Surrogate-model predictions

Compound, Theory, Remark, Work of separation [J/m²]
β-ThCl4(101)/rock-salt MgO(100) junction, ML-predicted r2SCAN+rVV10, -, 0.25
cubic V3Si(111)/cubic FeRh(111) junction, ML-predicted r2SCAN+rVV10, -, 4.48
Fm-3m Ir(100) on Fm-3m NaBr(100), ML-predicted r2SCAN+rVV10, this method failed a lab check: work of separation, 0.53
orthorhombic Pd2B(110)/bcc W(110) junction, ML-predicted r2SCAN+rVV10, -, 3.75
cubic ZnS(110)/orthorhombic PtO2(010) junction, ML-predicted r2SCAN+rVV10, -, 1.03
orthorhombic HfTe5(010)/hexagonal Nb2AlC(0001) junction, ML-predicted r2SCAN+rVV10, -, 2.18
orthorhombic Ag3Sn(100)/α-MoB(001) junction, ML-predicted r2SCAN+rVV10, -, 2.31
Fm-3m Co(110) on P6/mmm ScB2(10-11), ML-predicted r2SCAN+rVV10, -, 3.31
orthorhombic YSi(001)/zinc-blende BeTe(110) junction, ML-predicted r2SCAN+rVV10, this method failed a lab check: work of separation, 0.78
PdSi(111) (MnP type) covered by TiAl(101), ML-predicted r2SCAN+rVV10, "this method has passed no lab check, and failed one on pairs that react", 3.02
fcc Pd(110)/cubic TlBr(110) junction, ML-predicted r2SCAN+rVV10, this method failed a lab check: work of separation, 1.54
Pm-3m LaCd(110) on Pnma LaFeO3(100), ML-predicted r2SCAN+rVV10, this method failed a lab check: work of separation, 2.26